1. CrZrNi₂ (P4/mmm, #123): ML-r2SCAN resistivity times mean free path along worst axis 14.7 ×10⁻¹⁶ Ω m²
2. Zr₆InSb₂ (P-62m, #189): ML-r2SCAN resistivity times mean free path along worst axis 79 ×10⁻¹⁶ Ω m²
3. LaScAl10Cu2Ni2 (Imm2): ML-r2SCAN resistivity times mean free path along worst axis 22.9 ×10⁻¹⁶ Ω m²
4. SrAu₂Mg (Pnma, #62): ML-r2SCAN resistivity times mean free path along worst axis 24.0 ×10⁻¹⁶ Ω m²
5. La₂Ga₂Al (P4/mbm, #127): ML-r2SCAN resistivity times mean free path along worst axis 22.1 ×10⁻¹⁶ Ω m²
6. Zr₁₀CrFe₂P₄Au₂ (R-3m, #166): ML-r2SCAN resistivity times mean free path along worst axis 46.1 ×10⁻¹⁶ Ω m²
7. ScPd3 (P63/mmc): ML-r2SCAN resistivity times mean free path along worst axis 18.6 ×10⁻¹⁶ Ω m²
8. Sc₉TaMn₆B₁₄ (R-3m, #166): ML-r2SCAN resistivity times mean free path along worst axis 66 ×10⁻¹⁶ Ω m²
9. NbCu4Te9S5 (Cmcm): ML-r2SCAN+rVV10 resistivity times mean free path along worst axis 173 ×10⁻¹⁶ Ω m²
10. LaCoRhP₂ (I-4m2, #119): ML-r2SCAN resistivity times mean free path along worst axis 19.4 ×10⁻¹⁶ Ω m²
11. SrSc4Zn5 (P3m1): ML-r2SCAN resistivity times mean free path along worst axis 53 ×10⁻¹⁶ Ω m²
12. Cu₅AuZn₄ (I-42m, #121): ML-r2SCAN resistivity times mean free path along worst axis 9.4 ×10⁻¹⁶ Ω m²
13. InGa₁₄Mg (Fmm2, #42): ML-r2SCAN resistivity times mean free path along worst axis 10.2 ×10⁻¹⁶ Ω m²
14. Ti₂AgIr₃Pt₃ (Fddd, #70): ML-r2SCAN resistivity times mean free path along worst axis 27.2 ×10⁻¹⁶ Ω m²
15. LuAuGe (Imm2): ML-r2SCAN resistivity times mean free path along worst axis 70 ×10⁻¹⁶ Ω m²
16. Zr₂TiN₂ (C2/m, #12): ML-r2SCAN resistivity times mean free path along worst axis 27.1 ×10⁻¹⁶ Ω m²
17. MnPd₃P (P-1, #2): ML-r2SCAN resistivity times mean free path along worst axis 30.8 ×10⁻¹⁶ Ω m²
18. Mg2CoNiP2 (Pmmm): ML-r2SCAN resistivity times mean free path along worst axis 39.0 ×10⁻¹⁶ Ω m²
19. SrPt₂AuGe (P4/nmm, #129): ML-r2SCAN resistivity times mean free path along worst axis 19.9 ×10⁻¹⁶ Ω m²
20. SrCoAl3 (Pnma): ML-r2SCAN resistivity times mean free path along worst axis 44.1 ×10⁻¹⁶ Ω m²
21. BaPtIn2Sn (Imm2): ML-r2SCAN resistivity times mean free path along worst axis 21.0 ×10⁻¹⁶ Ω m²
22. BeCo2Si2 (I4/mmm): ML-r2SCAN resistivity times mean free path along worst axis 21.6 ×10⁻¹⁶ Ω m²
23. Zr₆ZnSn₂ (P-62m, #189): ML-r2SCAN resistivity times mean free path along worst axis 37.8 ×10⁻¹⁶ Ω m²
24. BaMg₂MnIn (I4mm, #107): ML-r2SCAN resistivity times mean free path along worst axis 29.8 ×10⁻¹⁶ Ω m²
25. Hf₅Au₄ (I4/mmm, #139): ML-r2SCAN resistivity times mean free path along worst axis 29.0 ×10⁻¹⁶ Ω m²
26. Mg₃InGa₁₂ (P-62m, #189): ML-r2SCAN resistivity times mean free path along worst axis 10.1 ×10⁻¹⁶ Ω m²
27. Y₃Sc₃AlAg₄Pd (Pmn2₁, #31): ML-r2SCAN resistivity times mean free path along worst axis 40.8 ×10⁻¹⁶ Ω m²
28. Ga5RuO4 (C2/m): ML-r2SCAN resistivity times mean free path along worst axis 243 ×10⁻¹⁶ Ω m²
29. CaPd₂As (Pnma, #62): ML-r2SCAN resistivity times mean free path along worst axis 47.3 ×10⁻¹⁶ Ω m²
30. MgSc₆Sb₆ (P6/mmm, #191): ML-r2SCAN resistivity times mean free path along worst axis 53 ×10⁻¹⁶ Ω m²
31. Sr₂ZnIn₂ (C2/m, #12): ML-r2SCAN resistivity times mean free path along worst axis 36.9 ×10⁻¹⁶ Ω m²
32. VB3 (C2/m): ML-r2SCAN resistivity times mean free path along worst axis 29.1 ×10⁻¹⁶ Ω m²